According to ML-HSE06 with spin–orbit coupling, the junction between Ge0.5Si0.5 and Ge0.53125Si0.46875, (110) orientation, at the in-plane lattice constant of Si (remark: this method failed a lab check) has a conduction band offset (Si0.46875Ge0.53125 relative to Si0.5Ge0.5) of 0.01 eV.

According to ML-HSE06 with spin–orbit coupling, the junction between Hg0.4375Mg0.5625S0.4375Te0.5625 and GaSb, (001) orientation, at the in-plane lattice constant of InAs (remark: this method failed a lab check) has a conduction band offset (GaSb relative to Hg0.4375Mg0.5625S0.4375Te0.5625) of 0.36 eV.